Properties predicted by machine learning for known or invented materials (not first-principles results).

Calculations on ZnAlPS [Cc] (at 300 K) with ML-DFT-r2SCAN yield a constant-volume heat capacity of 1.8 MJ/(m³ K).

Calculations on triclinic Ti3Cr2GeO11 [P-1] (temp. 300 K) with ML-r²SCAN+U yield a constant-volume heat capacity of 2.9 MJ/(m³ K).

With ML-DFT-r2SCAN, we obtain for trigonal ReAcCaO6 [P312] (temp. 300 K) a constant-volume heat capacity of 2.2 MJ/(m³ K).

Calculations on Rb2LiAl3F12 [R-3m] (at 300 K) with ML-DFT-r2SCAN yield a constant-volume heat capacity of 2.5 MJ/(m³ K).

Calculations on MgRh2Se4 [I4/m] (at 300 K) with ML-DFT-r2SCAN yield a constant-volume heat capacity of 1.8 MJ/(m³ K).

With ML-DFT-r2SCAN, we obtain for tetragonal Ga2InScAs4O16 [I-4m2] (temp. 300 K) a constant-volume heat capacity of 2.6 MJ/(m³ K).

Calculations on K2SrNpSe4 [P2/m] (at 300 K) with ML-DFT-r2SCAN yield a constant-volume heat capacity of 1.3 MJ/(m³ K).

Calculations on orthorhombic SrOS [Cmce] (temp. 300 K) with ML-DFT-r2SCAN yield a constant-volume heat capacity of 1.8 MJ/(m³ K).

Calculations on monoclinic WMgLaNaO6 [Cm] (temp. 300 K) with ML-DFT-r2SCAN yield a constant-volume heat capacity of 2.7 MJ/(m³ K).

With ML-r²SCAN+rVV10, we obtain for CdMgSn2As4 [I-4] (at 300 K) a constant-volume heat capacity of 1.4 MJ/(m³ K).

Calculations on BaAgAuCaSe4 [C2] (at 300 K) with ML-r²SCAN+rVV10 yield a constant-volume heat capacity of 1.5 MJ/(m³ K).

Calculations on orthorhombic BeCdSe2 [Pna2_1] (temp. 300 K) with ML-DFT-r2SCAN yield a constant-volume heat capacity of 1.7 MJ/(m³ K).

With ML-DFT-r2SCAN, we obtain for ScBO3 [R32] (at 300 K) a constant-volume heat capacity of 2.6 MJ/(m³ K).

Calculations on orthorhombic Ti2CaBaO6 [Pmm2] (temp. 300 K) with ML-DFT-r2SCAN yield a constant-volume heat capacity of 2.7 MJ/(m³ K).

Calculations on MgB12C2 [Imma] (at 300 K) with ML-DFT-r2SCAN yield a constant-volume heat capacity of 2.5 MJ/(m³ K).

Calculations on Li2B2SeS3 [C2] (at 300 K) with ML-DFT-r2SCAN yield a constant-volume heat capacity of 2.1 MJ/(m³ K).

With ML-DFT-r2SCAN, we obtain for orthorhombic InLa3S6 [Cmc2_1] (temp. 300 K) a constant-volume heat capacity of 1.4 MJ/(m³ K).

With ML-r²SCAN+rVV10, we obtain for orthorhombic Au2O7Se2 [Pba2] (temp. 300 K) a constant-volume heat capacity of 2.1 MJ/(m³ K).

Calculations on CsCaYBe3Te6 [P-1] (at 300 K) with ML-r²SCAN+rVV10 yield a constant-volume heat capacity of 1.2 MJ/(m³ K).

With ML-r²SCAN+U, we obtain for triclinic Cr2ZrMnO6 [P1] (temp. 300 K) a constant-volume heat capacity of 2.9 MJ/(m³ K).

With ML-DFT-r2SCAN, we obtain for trigonal Ba3As6O6N8 [P-3] (temp. 300 K) a constant-volume heat capacity of 2.0 MJ/(m³ K).

With ML-r²SCAN+U, we obtain for rhombohedral FeSb2RhO6 [R-3] (temp. 300 K) a constant-volume heat capacity of 2.6 MJ/(m³ K).

Calculations on tetragonal Cu3Sr2O4F2 [I4/mmm] (temp. 300 K) with ML-DFT-r2SCAN yield a constant-volume heat capacity of 2.5 MJ/(m³ K).

Calculations on monoclinic MnAs2Se4 [C2/m] (temp. 300 K) with ML-DFT-r2SCAN yield a constant-volume heat capacity of 1.7 MJ/(m³ K).

Calculations on orthorhombic AlCrCd2O5 [P222] (temp. 300 K) with ML-r²SCAN+U yield a constant-volume heat capacity of 2.7 MJ/(m³ K).

With ML-DFT-r2SCAN, we obtain for cubic Li2Te [Fm-3m] (temp. 300 K) a constant-volume heat capacity of 1.6 MJ/(m³ K).

Calculations on trigonal Sn2MnSr3O9 [P-3m1] (temp. 300 K) with ML-r²SCAN+U yield a constant-volume heat capacity of 2.7 MJ/(m³ K).

Calculations on triclinic Mo5TaLi5Se8 [P1] (temp. 300 K) with ML-DFT-r2SCAN yield a constant-volume heat capacity of 2.0 MJ/(m³ K).

Calculations on hexagonal La2OTeF2 [P6_3/m] (temp. 300 K) with ML-DFT-r2SCAN yield a constant-volume heat capacity of 1.9 MJ/(m³ K).

With ML-DFT-r2SCAN, we obtain for rhombohedral TiCdO3 [R-3] (temp. 300 K) a constant-volume heat capacity of 2.8 MJ/(m³ K).

Calculations on ZrNb(VO4)3 [R3c] (at 300 K) with ML-DFT-r2SCAN yield a constant-volume heat capacity of 1.9 MJ/(m³ K).

With ML-r²SCAN+U, we obtain for tetragonal HfCrSbO6 [P4_2nm] (temp. 300 K) a constant-volume heat capacity of 2.6 MJ/(m³ K).